Surrogate-model predictions

{"compound": "Nb3B2(100)/SrMg2Sb2(10-11) interface", "method": "surrogate r2SCAN+rVV10", "remark": "this method failed a lab check: work of separation", "work of separation [J/m²]": 1.67}
{"compound": "TiIr3(100)/tetragonal yttrium disilicide (101) interface", "method": "surrogate r2SCAN+rVV10", "work of separation [J/m²]": 5.12}
{"compound": "Pm-3m ZrRh3(110) on Fm-3m Rh(100)", "method": "surrogate r2SCAN+rVV10", "work of separation [J/m²]": 4.9}
{"compound": "Fd-3m LuIr2(111) on P3121 IrGe4(0001)", "method": "surrogate r2SCAN+rVV10", "work of separation [J/m²]": 3.42}
{"compound": "Zr3O(11-23)/hexagonal gallium nitride (10-10) interface", "method": "surrogate r2SCAN+rVV10", "remark": "this method failed a lab check: work of separation", "work of separation [J/m²]": 2.92}
{"compound": "P63/mmc WB2(0001) on P-3m1 Li2CeN2(0001)", "method": "surrogate r2SCAN+rVV10", "remark": "this method failed a lab check: work of separation", "work of separation [J/m²]": 1.25}
{"compound": "Ba2OTe(001)/tin sesquisulfide (001) interface", "method": "surrogate r2SCAN+rVV10", "work of separation [J/m²]": 0.35}
{"compound": "scandium arsenide (100)/molybdenum(111) interface", "method": "surrogate r2SCAN+rVV10", "work of separation [J/m²]": 2.5}